| Crystal | Space group | System | Functional | Remark | Formation energy E$_f$ of the defect with charge +1 for a Fermi level at the top of the valence band [eV] |
|---|---|---|---|---|---|
| monoclinic Cd$_2$ZnTe$_3$ | Cc | Li at the Cd position, under the most favorable growth conditions for the defect | ML-r2SCAN+rVV10 with HSE06 band edges | further charges may be stable | 1.42 |
| monoclinic ordered AgBiTe$_{0.5}$Se$_{1.5}$ | C2 | Te-on-Se antisite defect, under the most favorable growth conditions for the defect | ML-r2SCAN+rVV10 with HSE06 band edges | further charges may be stable | 0.36 |
| trigonal carborundum | P3m1 | P at the Si position, under the most favorable growth conditions for the defect | ML-r2SCAN with HSE06 band edges | further charges may be stable | -1.38 |
| triclinic antimony oxysulfide | P$\bar{1}$ | Cl at the O position, under the most favorable growth conditions for the defect | ML-r2SCAN+rVV10 with HSE06 band edges | further charges may be stable | -0.11 |
| monoclinic ordered Sc$_2$Se$_{0.5}$S$_{2.5}$ | C2/m | H interstitial, under the most favorable growth conditions for the defect | ML-r2SCAN with HSE06 band edges | further charges may be stable | -0.28 |
| MgPtMoO6 | P4/nbm | In on Pt's site, in the growth that favours it most | ML-r2SCAN with HSE06 band edges | further charges may be stable | 2.12 |
| orthorhombic AgBiSCl$_2$ | Cmcm | interstitial Cl, under the most favorable growth conditions for the defect | ML-r2SCAN with HSE06 band edges | further charges may be stable | 1.34 |
| RbZn2(HAsS4)(AsS4) | P-1 | Cr on Zn's site, in the growth that favours it most | ML-r2SCAN with HSE06 band edges | further charges may be stable | 0.12 |